Rough figures, taken from calculations and perturbed at random

Calculations on Hf on Al's site next to a vacancy of O in theta-Al2O3 (C2/m) with approximate hybrid DFT (HSE06) (remark: at or just beyond a band edge in HSE06) yield a transition level above valence band (-1/-3) of 6.82 eV.
Calculations on C on Si's site next to a vacancy of Si in beta-Si3N4 (P63/m) with approximate hybrid DFT (HSE06) (remark: C_Si–v_Si(-4) may not be converged; C_Si–v_Si can rearrange into a lower defect; v_Si(-4) may not be converged; v_Si can rearrange into a lower defect) yield a binding energy (positive if they attract) (C_Si(0) + v_Si(-4) → C_Si–v_Si(-4)) of 0.79 eV.
With approximate hybrid DFT (HSE06), we obtain for Mg_Al in rhombohedral lanthanum aluminate (No. 167) a transition level above valence band (+1/0) of 0.18 eV.
With approximate hybrid DFT (HSE06), we obtain for Ta_W–Hᵢ in 2H-tungsten disulfide (No. 194) a binding energy (positive if they attract) (Fermi level at mid-gap) of 0.8 eV.
With approximate hybrid DFT (HSE06), we obtain for V_Mo–V_Mo in 2H-molybdenum disulfide (remark: v_Mo–v_Mo can rearrange into a lower defect) a binding energy (positive if they attract) (Fermi level at mid-gap) of 2.03 eV.
Calculations on C_B–Mg_B in c-boron nitride with approximate hybrid DFT (HSE06) yield a binding energy (positive if they attract) (C_B(-1) + Mg_B(-1) → C_B–Mg_B(-2)) of 0.4 eV.
Calculations on C migration by the vacancy mechanism in SiO2 (P3221) (α-quartz, on O's site, paired with a vacancy of O, charge 0, unpaired electrons: 2) with approximate DFT (r2SCAN) (remark: The r2SCAN search in the smaller supercell gave a path whose top lies 0.2 eV above this path's highest saddle in that same cell) yield a migration barrier (in all three dimensions) of 4.58 eV.
With approximate DFT (r2SCAN), we obtain for interstitial tin diffusion in cuprite cuprous oxide (net charge 0) (remark: The lowest form's or the saddle's largest moves, in the smaller cell and then in HSE06, add up to over 0.8 Å, so HSE06's value is less sure) a migration barrier (in all three dimensions) of 0.69 eV.
With approximate hybrid DFT (HSE06), we obtain for F_N–Mg_Ga in α-gallium nitride a binding energy (positive if they attract) (between neutral defects) of 2.84 eV.
Calculations on Hf_In–Zn_Ga in monoclinic IGZO (No. 10) (ordered alloy structure) with approximate hybrid DFT (HSE06) yield a transition level below conduction band (+1/0) of 2.32 eV.
Calculations on Ge_Zr–V_Zr in monoclinic zirconia with approximate hybrid DFT (HSE06) (remark: Ge_Zr–v_Zr(-4) may not be converged; v_Zr can rearrange into a lower defect) yield a binding energy (positive if they attract) (Ge_Zr(0) + v_Zr(-4) → Ge_Zr–v_Zr(-4)) of 0.51 eV.
With approximate hybrid DFT (HSE06), we obtain for F_O–Si_Y in cubic yttrium oxide a binding energy (positive if they attract) (Fermi level at the host's own trapped hole's level) of 0.24 eV.
Calculations on P_Si–Oᵢ in 4H-silicon carbide with approximate hybrid DFT (HSE06) yield a binding energy (positive if they attract) (between neutral defects) of -0.31 eV.
Calculations on interstitial gold diffusion in wurtzite aluminum nitride (singly positive) with approximate DFT (r2SCAN) yield a migration barrier (within the (0 0 1) plane) of 0.97 eV.
Calculations on As on Si's site next to Sb on Si's site in diamond cubic Si (Fd-3m) with approximate hybrid DFT (HSE06) yield a transition level above valence band (+2/+1) of 0.85 eV.
With approximate DFT (r2SCAN), we obtain for Y migration by the vacancy mechanism in BAs (F-43m) (zinc-blende, on B's site, paired with a vacancy of B, charge -3) (remark: In r2SCAN the search met a form with two or more host atoms on other elements' sites, 1.8 eV under the path's top) a migration barrier (in all three dimensions) of 3.04 eV.
Calculations on Ga on Ge's site next to S on Ge's site in diamond-cubic Ge (Fd-3m) with approximate hybrid DFT (HSE06) yield a binding energy (positive if they attract) (between neutral defects) of 0.57 eV.
Calculations on Ti_Ga–Zn_Ga in monoclinic gallium oxide with approximate hybrid DFT (HSE06) yield a binding energy (positive if they attract) (Ti_Ga(+1) + Zn_Ga(+1) → Ti_Ga–Zn_Ga(+2)) of 0.03 eV.
Calculations on Si_Ga–Hᵢ in CuAu-type In₀.₅Ga₀.₅As (ordered alloy structure) with approximate hybrid DFT (HSE06) (remark: Si_Ga–H_i(+2) can rearrange into a lower defect) yield a transition level above valence band (+2/0) of 0.35 eV.
Calculations on Hᵢ–Hᵢ in antiferrodistortive strontium titanate with approximate hybrid DFT (HSE06) (remark: sensitive to the host's soft mode; the perfect host can distort, which the reference lacks) yield a binding energy (positive if they attract) (Fermi level at the conduction band's bottom) of 0.02 eV.
With approximate hybrid DFT (HSE06), we obtain for Al_Hf–Ta_Hf in monoclinic ordered Hf₀.₅Zr₀.₅O₂ (No. 7) (ordered alloy structure) (remark: some electrons of Al_Hf–Ta_Hf(-4) may be the host's own; Al_Hf–Ta_Hf(-4) may not be converged) a transition level below conduction band (-2/-4) of 0.44 eV.
Calculations on F_O–Si_Hf in orthorhombic hafnium oxide (No. 29) with approximate hybrid DFT (HSE06) (remark: some electrons of F_O–Si_Hf(-3) may be the host's own; some electrons of F_O–Si_Hf(-5) may be the host's own; F_O–Si_Hf(-5) may not be converged; the host may rearrange around F_O–Si_Hf(-5)) yield a transition level above valence band (-3/-5) of 6.13 eV.
Calculations on O vacancy in cubic Sc2O3 (Ia-3) with approximate hybrid DFT (HSE06) yield a transition level above valence band (+2/+1) of 3.1 eV.
Calculations on Ti_Hf–V_O in tetragonal hafnium silicate (No. 141) with approximate hybrid DFT (HSE06) yield a binding energy (positive if they attract) (Ti_Hf(0) + v_O(+2) → Ti_Hf–v_O(+2)) of 0.6 eV.